Learned estimates of DFT results for materials that may not exist (not first-principles results).

At the ML-r²SCAN+rVV10 level, amorphous Al68La20Ge7Sc5 oxide (remark: a learned potential made the glass) shows a formation energy of -3.27 eV/atom. According to ML-r²SCAN, amorphous Fe49B24P27 (remark: a learned potential made the glass) has a density of 6.04 g/cm³. At the ML-HSE06 level, HgAm2Cl8 [C2/m] shows an estimated band gap of 2.01 eV. According to an ML model of a learned potential, amorphous Si$_{21}$Ge$_{14}$Sb$_{11}$S$_{46}$Se$_8$ has a density of 2.76 g/cm³. At the ML-r²SCAN with HSE06 band edges level, interstitial S in MgB2S4 [P21/c] (in the growth that favours it most) (remark: further charges may be stable) shows a formation energy with Fermi level in mid gap of 1.53 eV. According to ML-r²SCAN+rVV10, Ti-terminated Mn5Si3-structured Ti$_5$Si$_3$(0001) with a Cu$_3$Au(111) overlayer (remark: this method failed a lab check) has a work of separation of 3.11 J/m². According to an ML model of a dielectric-dependent hybrid + SOC, the PbZrO$_3$/KTa$_{0.25}$Sb$_{0.75}$O$_3$ heterojunction grown on CaZr$_{0.75}$Ti$_{0.25}$O$_3$(001) (remark: this method failed a lab check) has a hole barrier from the first layer into the second of 1.48 eV. According to ML-r²SCAN, a (211)-oriented orthorhombic TiGd$_2$O$_5$ surface (from the bulk band edges) has an ionization energy of 6.44 eV. At the ML-r²SCAN level, a (0001)-oriented Ga$_3$ScO$_3$ surface [P$\bar{3}$1m, #162] shows a work function of 4.51 eV. According to ML-r²SCAN, Ni$_3$Re$_3$La$_2$B$_4$ [P2/m, #10] has a bulk modulus of 197 GPa. According to ML-r²SCAN+rVV10, a (001)-oriented NiBi$_{14}$Br$_{16}$ surface [P$\bar{1}$, #2] has a surface energy of 0.13 J/m2. According to ML-r²SCAN, NdHO (neodymium hydride oxide) [P4/nmm, #129] has a shear modulus of 60 GPa. At the ML-r²SCAN+rVV10, quasi-harmonic to first order level, SnMgTl$_2$Te$_4$ [P2/m, #10] shows a mean linear thermal expansion at 300 K by r2SCAN of 19.9 10⁻⁶/K. At the ML model of a dielectric-dependent hybrid + SOC level, the BaTiO$_3$/PbHfO$_3$ heterojunction grown on Ba$_{0.5}$Sr$_{0.5}$TiO$_3$(001) (remark: this method failed a lab check) shows a hole barrier from the first layer into the second of -0.48 eV. At the ML-r²SCAN+U level, a neutral O vacancy in KV(HPO3)2 [Cmc21] (O-rich) shows a defect formation energy of 4.67 eV. According to ML-r²SCAN+rVV10, amorphous 64.9ZnO–30.4ZrO$_2$–4.7Ta$_2$O$_5$ (mol%) (remark: a learned potential made the glass) has a formation energy of -2.49 eV/atom. At the ML-r²SCAN with HSE06's shift level, amorphous 59.1SiO$_2$–20.4TiO$_2$–7.5Al$_2$O$_3$–12.9ZnO (mol%) (remark: a learned potential made the glass; this method failed a lab check) shows an estimated Tauc gap of 4.62 eV. At the ML-HSE06 level, MnCa$_3$S$_4$ [Cmmm, #65] shows an estimated band gap of 3.37 eV. According to ML-r²SCAN, PbCuAs2O7 [P42/mnm] has an energy of formation of -1.27 eV/atom. At the ML-r²SCAN+rVV10 level, ZnCaCl$_4$ [Pbcn, #60] (remark: without LO-TO splitting) shows a top optical phonon of 325 cm-1. At the ML-r²SCAN level, Li3LuAt6 [Pnma] shows an electronic permittivity by r2SCAN of 4.59. At the ML-r²SCAN level, W2B on BeTe(001) shows an interface energy of 2.31 J/m². At the ML-r²SCAN level, the As_Rh + Rh_As antisite pair in Rh$_2$CuAs$_2$ [I4/mmm, #139] (charge: 0) shows an energy to exchange two nearby atoms of 2.31 eV. At the ML model of a learned potential level, amorphous 97SiO$_2$–3TiO$_2$ (mol%) shows a density of 2.16 g/cm³. At the ML-r²SCAN level, SnSr$_4$BaRb$_2$O$_8$ [P$\bar{1}$, #2] (remark: without LO-TO splitting) shows a top optical phonon of 531 cm-1. According to ML-r²SCAN+rVV10, PdAu2SiSe4 [Ibam] has an energy of formation of -0.24 eV/atom. At the ML-r²SCAN+rVV10 level, the (001) surface of HgTa2S4 [P1] shows a work function of 5.00 eV. According to ML-HSE06 + SOC, the In$_{0.1875}$Ga$_{0.8125}$P$_{0.5}$Sb$_{0.5}$/InAlAs (In content 81.25%) heterojunction grown on GaAs(001) (remark: this method failed a lab check) has an electron barrier from the first layer into the second of -0.59 eV. According to an ML model of a learned potential, amorphous As$_{21}$Ga$_{15}$Se$_{37}$S$_{27}$ has a density of 3.89 g/cm³. At the ML-r²SCAN with HSE06's shift level, amorphous 58.2TiO$_2$–29.8B$_2$O$_3$–12.1Ta$_2$O$_5$ (mol%) (remark: a learned potential made the glass; this method failed a lab check) shows an estimated Tauc gap of 4.31 eV. According to ML-r²SCAN, iron dissolved at low concentration in alpha-elemental chromium has a heat of solution from its element of 0.59 eV. According to ML-r²SCAN+rVV10 with HSE06 band edges, K(110) on BeO(10−10) (wurtzite structure) has an electron barrier of 3.49 eV.